Surrogate-model predictions for known or invented materials (not calculations):

crystal & symmetry & theory & remark & ω_max(Γ) [1/cm] \\
\hline
SmAcBe2O5 & C2 & ML-DFT (r2SCAN) & without LO-TO splitting & 873 \\
Co2FeO4 & Pnma & ML-r²SCAN+U & without LO-TO splitting & 693 \\
TiFeRhSi & No. 216 & ML-DFT (r2SCAN) & without LO-TO splitting & 317 \\
BiMg2V3O12 & P-1 & ML-r²SCAN+U & without LO-TO splitting & 962 \\
Cd2Ag2SbP & No. 187 & ML-r²SCAN+rVV10 & without LO-TO splitting & 227 \\
Ba2As6O11 & No. 1 & ML-DFT (r2SCAN) & without LO-TO splitting & 849 \\
GdNb2Te5 & No. 123 & ML-r²SCAN+rVV10 & without LO-TO splitting & 215 \\
Al2GaC & No. 194 & ML-DFT (r2SCAN) & without LO-TO splitting & 689 \\